Estimates, from a fitted model

Columns: ML-estimated fundamental gap [eV]; ML-estimated volume per atom [Å³ per atom]; ML-estimated Young's modulus [GPa]; ML-estimated Debye temperature [K]; ML-estimated polycrystalline bulk modulus [GPa]
In1.83Cu0.17Se2.8, 1.30, 27.6, 41.3, 186, 35.0
Se0.89Te0.11, 1.62, 27.4, 30.9, 158, 16.6
LiTlTe4, 0.70, 30.9, 28.1, 144, 23.0
Mo0.3W0.7S2, 2.05, 17.77, 101, 274, 55
CdTeH3C2Br2N3, 3.07, 18.14, 16.1, 159, 12.4
LiCdAs0.25P0.75, 1.10, 18.97, 93, 344, 56
KZrSb3Te2O13, 4.02, 15.51, 80, 309, 46.0
PrV2ClO9, 2.88, 14.76, 59, 320, 52
Y(SbSe2)2, 0.84, 27.1, 48.8, 202, 41.4
RbTb2Tl3Te5 [Cmcm, orthorhombic], 1.17, 35.4, 37.0, 135, 23.8
Al0.7Ga0.3Sb0.444P0.556, 1.66, 23.8, 100, 364, 73
Cd2Ag2Se3, 0.97, 23.7, 41.7, 170, 51
La2ZnCoO6, 1.25, 11.76, 146, 379, 159
Rb6BaLi2SnS7, 2.90, 29.6, 30.6, 201, 23.5
Ga2.4Bi0.6Te, 0.45, 27.6, 56, 200, 44.8
K3Bi1.12Sb0.88Br9, 2.35, 35.8, 17.6, 135, 14.9